Estimates for ideal, clean interfaces

TiSi<sub>2</sub>(001) [Fddd]/Co<sub>2</sub>B(211) stack | ML-predicted r2SCAN+rVV10 | work of separation: 4.09 J/m²
ScB<sub>2</sub>(0001)/La<sub>2</sub>O<sub>2</sub>Se(0001) stack | ML-predicted r2SCAN+rVV10 (remark: this method failed a lab check: work of separation) | work of separation: 1.83 J/m²
Mo<sub>2</sub>B(101)/NbB<sub>2</sub>(11-20) stack | ML-predicted r2SCAN+rVV10 | work of separation: 4.21 J/m²
Ti(10-11)/NbIr<sub>3</sub>(110) stack | ML-predicted r2SCAN+rVV10 | work of separation: 6.3 J/m²
NdScO<sub>3</sub>(001)/cubic GaN(110) stack | ML-predicted r2SCAN+rVV10 | work of separation: 2.02 J/m²
P63/mmc TiSe(10-10) on Fd-3m LiGa(110) | ML-predicted r2SCAN+rVV10 | work of separation: 0.88 J/m²
WSi<sub>2</sub>(001)/TiRu(100) stack | ML-predicted r2SCAN+rVV10 | work of separation: 6.15 J/m²
IrO<sub>2</sub>(110)/PrOI(001) stack | ML-predicted r2SCAN+rVV10 (remark: this method failed a lab check: work of separation) | work of separation: 0.48 J/m²
FeNi<sub>3</sub>(111)/ZrS(001) stack | ML-predicted r2SCAN+rVV10 | work of separation: 1.91 J/m²
Ca<sub>3</sub>SiO(110)/BaPdS<sub>2</sub>(010) stack | ML-predicted r2SCAN+rVV10 | work of separation: 1.51 J/m²
Al(111)/LaMg<sub>3</sub>(110) stack | ML-predicted r2SCAN+rVV10 | work of separation: 1.86 J/m²
Fm-3m ScS(100) on P-62m TaN(10-10) | ML-predicted r2SCAN+rVV10 | work of separation: 2.55 J/m²
ScAs(100)/RuP<sub>2</sub>(101) stack | ML-predicted r2SCAN+rVV10 (remark: this method failed a lab check: work of separation) | work of separation: 1.45 J/m²
Co<sub>2</sub>MnSi(110)/CdCN<sub>2</sub>(01-12) stack | ML-predicted r2SCAN+rVV10 (remark: this method failed a lab check: work of separation) | work of separation: 0.95 J/m²
Li-terminated LiAlO<sub>2</sub>(101) (γ-LiAlO2 type)–Pd(001) interface | ML-predicted r2SCAN+rVV10 (remark: this method failed a lab check: a work of adhesion's change between two substrates) | work of separation: 0.85 J/m²
Au(111)/Nb<sub>2</sub>C(100) stack | ML-predicted r2SCAN+rVV10 | work of separation: 3.35 J/m²
F-43m SiC(110) on Fm-3m BaF2(110) | ML-predicted r2SCAN+rVV10 | work of separation: 1.39 J/m²
I4/mcm Ir3Si(001) on Cmc21 MoP2(010) | ML-predicted r2SCAN+rVV10 | work of separation: 3.34 J/m²
Cu<sub>3</sub>Au(111)/CdTe(111)A stack | ML-predicted r2SCAN+rVV10 (remark: this method failed a lab check: work of separation) | work of separation: 1.05 J/m²
NbSi<sub>2</sub>(10-11)/WN(0001) stack | ML-predicted r2SCAN+rVV10 | work of separation: 5.09 J/m²
P4/mmm FePt(101) on R-3m CuRhO2(11-20) | ML-predicted r2SCAN+rVV10 (remark: this method failed a lab check: work of separation) | work of separation: 2.39 J/m²
Pm-3m RuAl(110) on C2/m Ga2O3(100) | ML-predicted r2SCAN+rVV10 (remark: this method failed a lab check: work of separation) | work of separation: 1.15 J/m²
TaC(100)/PdSb<sub>2</sub>(100) stack | ML-predicted r2SCAN+rVV10 | work of separation: 1.2 J/m²
SrTiN<sub>2</sub>(001)/Na<sub>2</sub>S(111) stack | ML-predicted r2SCAN+rVV10 | work of separation: 0.7 J/m²